Task: estimate the ML-HSE06 result for orthorhombic lithium magnesium orthosilicate(010) (No. 31) (from the bulk band edges).
Answer: valence band maximum below the vacuum level 7.26 eV

Q: What does ML-HSE06 give for the (001) surface of TeO2 (C2/m) (from the bulk band edges)?
A: The valence band maximum below the vacuum level is 6.45 eV.

Q: What does ML-HSE06 give for monoclinic zinc metavanadate(010) (No. 12) (from the bulk band edges)?
A: The valence band maximum below the vacuum level is 8.51 eV.

Task: estimate the ML-HSE06 result for the (21-30) surface of SrPtO3 (P63mc) (from the bulk band edges).
Answer: valence band maximum below the vacuum level 5.81 eV

Q: What does ML-r2SCAN+rVV10 give for monoclinic Sn2SiO6(100) (No. 14) (from the bulk band edges)?
A: The valence band maximum below the vacuum level is 8.49 eV.

Task: estimate the ML-r²SCAN result for trigonal La2GdO4(0001) (No. 164) (from the bulk band edges).
Answer: valence band maximum below the vacuum level 3.38 eV

Task: estimate the ML-r²SCAN result for the (001) surface of KRb3Y4Te8 (Pm) (from the bulk band edges).
Answer: valence band maximum below the vacuum level 1.94 eV

Task: estimate the ML-HSE06 result for tetragonal barium metatantalate(100) (No. 136) (from the bulk band edges).
Answer: valence band maximum below the vacuum level 7.67 eV

Task: estimate the ML-r2SCAN+rVV10 result for monoclinic bismuth thiophosphate(100) (No. 14) (from the bulk band edges).
Answer: valence band maximum below the vacuum level 6.50 eV

Q: What does ML-HSE06 give for the (110) surface of NdAgSe2 (I41md) (from the bulk band edges) (remark: 4f levels left out)?
A: The valence band maximum below the vacuum level is 5.15 eV.

Q: What does ML-r²SCAN give for monoclinic LiCeCuS3(101) (No. 11) (from the bulk band edges)?
A: The valence band maximum below the vacuum level is 5.34 eV.

Q: What does ML-r2SCAN+rVV10 give for cubic rubidium telluride(331) (No. 225) (from the bulk band edges)?
A: The valence band maximum below the vacuum level is 3.82 eV.